Estimates for ideal, clean interfaces

## TiAl(110) (P4/mmm) on top of NdPt$_2$(111) (Fd$\bar{3}$m)
surrogate r2SCAN+rVV10 results
W$_{sep}$: 3.18 J/m²

## InN(11$\bar{2}$0) (P6$_3$mc) on top of InGaAs$_2$(001) (P$\bar{4}$m2) [zincblende (100)]
surrogate r2SCAN+rVV10 results
W$_{sep}$: 1.65 J/m²

## NdMg$_2$(110) (Fd$\bar{3}$m) on top of SiO$_2$(100) (I$\bar{4}$2d)
surrogate r2SCAN+rVV10 results
remark: this method failed a lab check: work of separation
W$_{sep}$: 2.76 J/m²

## Ti$_3$SiC$_2$(0001) (P6$_3$/mmc) on top of Ti$_6$O(10$\bar{1}$0) (P$\bar{3}$1c)
surrogate r2SCAN+rVV10 results
W$_{sep}$: 4.57 J/m²

## AlSb(100) (F$\bar{4}$3m) on top of Rh$_2$S$_3$(100) (Pbcn)
surrogate r2SCAN+rVV10 results
W$_{sep}$: 1.97 J/m²

## Sc$_3$InN(110) (Pm$\bar{3}$m) on top of ZrW$_2$(110) (Fd$\bar{3}$m)
surrogate r2SCAN+rVV10 results
W$_{sep}$: 3.05 J/m²

## Fm-3m PbS(100) on F-43m TiCoSb(110)
surrogate r2SCAN+rVV10 results
W$_{sep}$: 1.47 J/m²

## Ni$_2$B(101) (I4/mcm) on top of ZnGeN$_2$(100) (Pna2$_1$)
surrogate r2SCAN+rVV10 results
remark: this method failed a lab check: work of separation
W$_{sep}$: 2.69 J/m²

## Y$_2$BiO$_2$(103) (I4/mmm) on top of Tm(0001) (P6$_3$/mmc)
surrogate r2SCAN+rVV10 results
W$_{sep}$: 2.2 J/m²

## BaMoO$_3$(100) (Pm$\bar{3}$m) on top of Si(100) (Fd$\bar{3}$m)
surrogate r2SCAN+rVV10 results
remark: this method failed a lab check: work of separation
W$_{sep}$: 2.7 J/m²

## P-62m Pd2Si(0001) on P-3m1 Sb2Te(0001)
surrogate r2SCAN+rVV10 results
W$_{sep}$: 1.28 J/m²

## LaPb$_3$(110) (Pm$\bar{3}$m) on top of LaPt$_2$(110) (Fd$\bar{3}$m)
surrogate r2SCAN+rVV10 results
W$_{sep}$: 1.94 J/m²

## La(001) on Ta3N5(011) (pseudobrookite structure)
surrogate r2SCAN+rVV10 results
remark: this method failed its lab check
W$_{sep}$: 2.52 J/m²

## ThRh$_3$(100) (Pm$\bar{3}$m) on top of Ru$_5$Si$_3$(100) (Pbam)
surrogate r2SCAN+rVV10 results
W$_{sep}$: 4.88 J/m²

## NaBr(100) (Fm$\bar{3}$m) on top of GaTe(20$\bar{1}$) (C2/m)
surrogate r2SCAN+rVV10 results
W$_{sep}$: 0.15 J/m²

## Sc$_3$InN(110) (Pm$\bar{3}$m) on top of Pd$_{16}$S$_7$(110) (I$\bar{4}$3m)
surrogate r2SCAN+rVV10 results
W$_{sep}$: 3.89 J/m²

## Pt$_6$Si$_5$(001) (P2$_1$/m) on top of NdMg$_2$(110) (Fd$\bar{3}$m)
surrogate r2SCAN+rVV10 results
W$_{sep}$: 3.29 J/m²

## RbErS$_2$(10$\bar{1}$4) (R$\bar{3}$m) on top of RbHoSe$_2$(10$\bar{1}$4) (R$\bar{3}$m)
surrogate r2SCAN+rVV10 results
W$_{sep}$: 0.96 J/m²

## Tb(10$\bar{1}$0) (P6$_3$/mmc) on top of TaN(11$\bar{2}$0) (P$\bar{6}$m2)
surrogate r2SCAN+rVV10 results
W$_{sep}$: 3.6 J/m²

## LaPd$_3$(100) (Pm$\bar{3}$m) on top of ZrN(100) (Fm$\bar{3}$m)
surrogate r2SCAN+rVV10 results
W$_{sep}$: 2.71 J/m²

## Ti$_5$Si$_3$(10$\bar{1}$0) (P6$_3$/mcm) on top of GaP(100) (F$\bar{4}$3m)
surrogate r2SCAN+rVV10 results
remark: this method failed a lab check: work of separation
W$_{sep}$: 3.03 J/m²

## GeSe(001) (Pnma) on top of K$_3$OI(100) (Pm$\bar{3}$m)
surrogate r2SCAN+rVV10 results
W$_{sep}$: 1.01 J/m²

## V$_8$N(100) (P4$_2$/mnm) on top of Ag(111) (Fm$\bar{3}$m)
surrogate r2SCAN+rVV10 results
W$_{sep}$: 3.08 J/m²

## YPt$_2$(100) (Fd$\bar{3}$m) on top of MoO$_3$(100) (Pnma)
surrogate r2SCAN+rVV10 results
remark: this method failed a lab check: work of separation
W$_{sep}$: 3.25 J/m²

## P-3m1 Ta2C(01-11) on Fm-3m YSb(100)
surrogate r2SCAN+rVV10 results
W$_{sep}$: 1.87 J/m²

## CuAlS$_2$(110) (I$\bar{4}$2d) on top of BaF$_2$(111) (Fm$\bar{3}$m)
surrogate r2SCAN+rVV10 results
W$_{sep}$: 0.94 J/m²

## TaAs$_2$(20$\bar{1}$) (C2/m) on top of Cr(110) (Im$\bar{3}$m)
surrogate r2SCAN+rVV10 results
W$_{sep}$: 3.24 J/m²

## R-3m PdCoO2(0001) on Pnma SrH2(100)
surrogate r2SCAN+rVV10 results
remark: this method failed a lab check: work of separation
W$_{sep}$: 2.8 J/m²

## ZrGe(001) (Pnma) on top of NbSe$_3$(10$\bar{1}$) (P2$_1$/m)
surrogate r2SCAN+rVV10 results
W$_{sep}$: 0.8 J/m²

## Co(0001) (P6$_3$/mmc) on top of La$_2$Hf$_2$O$_7$(110) (Fd$\bar{3}$m)
surrogate r2SCAN+rVV10 results
remark: this method failed a lab check: work of separation
W$_{sep}$: 0.83 J/m²

## ZrPtGe(100) (Pnma) on top of TmAu(110) (Pm$\bar{3}$m)
surrogate r2SCAN+rVV10 results
W$_{sep}$: 2.98 J/m²

## Cmcm ScGe(010) on P6422 TaSi2(10-10)
surrogate r2SCAN+rVV10 results
W$_{sep}$: 2.52 J/m²